Throughout this document, values are a machine-learned model's estimates of what the named functional would produce, not calculations or measurements. Some random noise has been added.

In ML-DFT-r2SCAN, the interfacial dopant segregation energy associated with the Pd2Ge (Fe2P type)/Si (111) heterointerface hosting a single Hf interstitial (remark: an idealized interface) is -2.2 eV.
For an extra N atom between lattice sites at the boundary between SiGe (100) and a film of a-Hf0.9Si0.1O1.45N0.36 (remark: an idealized interface; a learned potential made the glass), the ML-DFT-r2SCAN segregation energy (dopant energy at the best interface site minus that inside the semiconductor) is -2.0 eV.
For the dopant segregation energy of the Te-on-Ge substitution sitting between the Er5Si3 film and the Ge (111) surface (remark: an idealized interface), ML-DFT-r2SCAN yields -4.77 eV.
The table lists the ML-DFT-r2SCAN segregation energy (best interface site versus semiconductor bulk, negative values favour pile-up) for the Co_i defect at the boundary between Ge (100) and a film of Yb3Ge5 (remark: an idealized interface) as about -1.82 eV.
With the ML-DFT-r2SCAN functional, the best-site segregation energy for substitutional Ge on the Si site at the interface between Re (hcp) and Si (111) (remark: an idealized interface) works out to about 0.17 eV.
For the bulk-to-interface transfer energy (dopant energy at the best interface site minus that in the semiconductor) of a single Mg atom replacing Si at the interface that SiGe (100) forms with VSi2 (remark: an idealized interface), ML-DFT-r2SCAN yields -1.5 eV.
If ML-DFT-r2SCAN is used for P occupying one Si site at the interface between NiSi and SiGe (110) (remark: an idealized interface), the resulting minimum segregation energy (interface minus semiconductor interior, at the most favourable site) is about -1.07 eV.
For Be on the Ge sublattice at the plane of contact between Ca5Ge3 and Ge (100) (remark: an idealized interface), the minimum segregation energy (interface minus semiconductor interior, at the most favourable site) expected from ML-DFT-r2SCAN is -0.8 eV.
The ML-DFT-r2SCAN value of the energy of segregation (dopant at the optimal interface site minus dopant in the semiconductor) for S on the Si sublattice at the Sc (hcp)/Si (100) interface (remark: an idealized interface) is -3.41 eV.
If ML-DFT-r2SCAN is used for Ga substituting for Si placed at the HfRh-on-Si (111) interface (remark: an idealized interface), the resulting best-site segregation energy is -0.7 eV.
This section concerns the Nb/SiGe (100) heterointerface hosting the Hf interstitial (remark: an idealized interface), whose best-site segregation energy (interface minus semiconductor interior) in ML-DFT-r2SCAN is about -3.6 eV.
Checked the ML-DFT-r2SCAN segregation energy (minimum dopant energy over interface sites minus its energy within the semiconductor) for one C atom in place of a host Ge atom at the interface that Ge (100) forms with ErGa3 (relaxed from COD 1525486) (remark: an idealized interface) and got -1.2 eV.
The ML-DFT-r2SCAN result for the interface segregation energy (lowest-energy interface site minus semiconductor bulk site) of an extra Al atom between lattice sites at the buried interface of Pt2Si-covered Si (110) (remark: an idealized interface) is about -2.8 eV.
ML-DFT-r2SCAN puts the minimum segregation energy (interface minus semiconductor interior, at the most favourable site) for the IrGa (relaxed from COD 1523837)/SiGe (110) heterointerface hosting one Se atom in place of a host Si atom (remark: an idealized interface) at about -1.5 eV.
In the ML-DFT-r2SCAN description of C on the Si sublattice where Sc5Si3 meets Si (111) (remark: an idealized interface), the interfacial segregation energy (energy at the preferred interface site, taking the semiconductor interior as zero) is -1.1 eV.
With the ML-DFT-r2SCAN functional, the interface segregation energy (referenced to the dopant inside the semiconductor, negative if the best interface site attracts it) for an interface between YGa (relaxed from COD 2310244) and Si (111) containing interstitial Zn (remark: an idealized interface) works out to about -3.8 eV.
